Surrogate-model predictions

When a single Pd atom replacing Si in the first coordination shell of substitutional Re on the Si site in diamond cubic Si is calculated with surrogate HSE06 (remark: shallow levels aren't counted), the charge transition level (+2/+1) below the conduction band minimum is 0.7 eV.
We ran ML-predicted r2SCAN on interstitial Br carrying total charge +1 in rutile GeO2 and found that its migration barrier is 0.61 eV.
When a complex of a P_O substitution and Sc substituting for Hf in monoclinic HfO2 (P21/c) is calculated with ML-HSE06, the association energy for P_O(+5) + Sc_Hf(-1) → P_O–Sc_Hf(+4) is 1.81 eV.
We ran ML-estimated HSE06 on Ga on the C sublattice as a nearest neighbour of Si substituting for C in 4H-SiC and found that its association energy for Ga_C(+1) + Si_C(+1) → Ga_C–Si_C(+2) is 0.96 eV.
When the Mg_Si-Na_i complex in α-quartz SiO2 (P3221) is calculated with ML-predicted HSE06 (remark: shallow levels aren't counted), the charge transition level (0/-1) below the conduction band minimum is 5.68 eV.
We ran ML-predicted HSE on an As substitutional neighboring a vanadium substitutional in cubic C (Fd-3m) (remark: shallow levels aren't counted) and found that its charge-state transition level (2+/+) referenced to the VBM is 1.02 eV.
When Cu interstitial in the +2 charge state in Hf0.5Zr0.5O2 in hafnia's polar orthorhombic form, with Hf and Zr in alternate (001) planes is calculated with ML-r2SCAN, the migration barrier is 1.71 eV.
We ran surrogate HSE06 on substitutional aluminum on the oxygen sublattice paired with an oxygen interstitial in alpha-Al2O3 (remark: shallow levels aren't counted) and found that its E(+1/-1) − E_VBM is 4.99 eV.
We ran ML-estimated HSE06 on arsenic on the indium site next to substitutional arsenic on the oxygen sublattice in bixbyite In2O3 (remark: shallow levels aren't counted) and found that its ε(+5/+3) above the valence band maximum is 1.05 eV.
We ran ML-estimated HSE06 on F on the O sublattice in the first coordination shell of one Sn atom in place of a host La atom in rhombohedral LaAlO3 and found that its neutral binding energy is 2.08 eV.
When the nearest-neighbour pair of a vacancy left by a missing Be atom and Y on the Be sublattice in wurtzite BeO is calculated with surrogate HSE06, the energy lowering upon pairing, Y_Be(+1) + v_Be(-1) → Y_Be–v_Be(0) is 1.77 eV.
We ran surrogate HSE06 on a vacancy of B next to interstitial Mn in h-BN (P63/mmc) and found that its neutral binding energy is 8.11 eV.
When carbon in place of one oxygen atom paired with a Ca_Sn substitution in rutile SnO2 is calculated with ML-predicted HSE06 (remark: shallow levels aren't counted), the depth of the +4/+2 level below the CBM is 1.26 eV.
We ran ML-HSE06 on Be on Mo's site next to P on S's site in 2H-MoS2 (remark: shallow levels aren't counted) and found that its E_C − ε(+1/0) is 1.42 eV.
We ran ML-estimated HSE06 on the As_Zn-V_In complex in crystalline InGaZnO4, with Ga and Zn ordered in rows and found that its binding energy (positive if they attract) (between neutral defects) is 5.36 eV.
When Zn substituting for La in the first coordination shell of substitutional Mg on the La site in hexagonal La2O3 is calculated with estimated HSE06, the energy lowering upon pairing, Mg_La(-1) + Zn_La(-3) → Mg_La–Zn_La(-4) is 0.01 eV.
When a complex of an As_Si substitution and a vacant silicon site in β-Si3N4 is calculated with surrogate HSE06, the binding energy (positive if they attract) (As_Si(-1) + v_Si(-4) → As_Si–v_Si(-5)) is -0.81 eV.
When S in interstitial configuration in the 0 charge state in YF3 (orthorhombic) is calculated with surrogate r2SCAN, the migration barrier is 0.67 eV.
When Mo on Y's site next to interstitial N in bixbyite Y2O3 is calculated with surrogate HSE06 (remark: shallow levels aren't counted), the +1/0 ionization level above the VBM is 2.77 eV.
When the Ba_Zr-Y_Zr complex in monoclinic ZrO2 is calculated with estimated HSE06, the pair binding energy (Ba_Zr(+2) + Y_Zr(0) → Ba_Zr–Y_Zr(+2)) is 0.42 eV.
We ran ML-HSE06 on Br on the N sublattice with a single Cr interstitial as its nearest neighbour in wurtzite AlN and found that its binding energy (positive if they attract) (Br_N(+2) + Cr_i(+1) → Br_N–Cr_i(+3)) is -1.08 eV.